Machine-learning estimates, not calculations

Crystal & Space group & System & Method & Remark & Result \\
\hline
monoclinic ZrO2 & - & S on O's site next to interstitial N & surrogate HSE06 & - & binding energy at E_F = the host's own trapped hole's level -2.1 eV \\
rock-salt MgO & - & Ga occupying one Mg site immediately neighbouring the Cu_i defect & surrogate HSE06 & - & association energy for Ga_Mg(-1) + Cu_i(-1) → Ga_Mg–Cu_i(-2) 0.48 eV \\
bulk 2H-MoS2 & - & first-neighbour pair formed by Y occupying one Mo site and Fe at a site normally held by Mo & estimated HSE06 & shallow levels aren't counted & charge transition level (-1/-2) below the conduction band minimum 0.75 eV \\
ZnS & F-43m & interstitial W diffusion, zinc-blende, charge 0 & surrogate r2SCAN & - & migration energy 1.18 eV \\
zinc-blende SiGe & - & B on Si's site next to P on Si's site, an ordered alloy & ML-HSE06 & - & binding energy at E_F = mid-gap 0.28 eV \\
wurtzite AlN & P63mc & interstitial C beside substitutional In on the Al sublattice & ML-HSE06 & shallow levels aren't counted & +4/+2 charge-state transition energy above the VBM 0.61 eV \\
α-quartz SiO2 & - & interstitial Sb atom, q = 0 & ML-predicted r2SCAN & - & long-range migration barrier 0.54 eV \\
HfZrO4 & Pc & first-neighbour pair formed by the K_Hf substitutional defect and one Al atom in place of a host Zr atom, an ordered alloy & ML-predicted HSE06 & - & binding energy (Fermi level at mid-gap) 0.15 eV \\
sapphire (Al2O3) & - & F-on-O substitution adjacent to the Na interstitial & ML-HSE06 & shallow levels aren't counted & thermodynamic 0/-2 level above the valence band 7.72 eV \\
cubic ZnTe & - & Hf occupying one Zn site next to one Ga atom in place of a host Te atom & surrogate HSE06 & - & binding energy evaluated at the conduction band's bottom 0.56 eV \\
wurtzite BeO & - & vacancy-assisted Fe on Be sites (with V_Be) carrying total charge 0 & ML-r2SCAN & - & migration barrier 2.4 eV \\
wurtzite GaN & P63mc & nearest-neighbor pair of La at a Ga site and substitutional B on the Ga sublattice & ML-predicted HSE06 & - & binding energy of the pair in charge state 0 0.57 eV \\